Predictions of a model fitted to DFT for possibly hypothetical materials (not simulated directly)

Crystal; Space group; Method; Remark; Result
a-Si₀.₅₈B₀.₂₇Al₀.₁₅O₀.₇₈₆N₀.₆₆₉; -; ML-r²SCAN with HSE06's shift; "a learned potential made the glass; this method failed a lab check"; predicted Tauc gap 5.2 eV
a-Ta₄₁N₅₂H₇ (at.%, 2.889 g/cm3); -; ML-r²SCAN+rVV10; a learned potential made the glass; formation energy -0.9 eV atom⁻¹
orthorhombic Ca₃Ge₄; No. 63; ML-r2SCAN meta-GGA; -; plasma frequency 2.8 eV
amorphous Hf56P44 oxide; -; ML-r²SCAN+rVV10; a learned potential made the glass; density 5.8 g/cm^3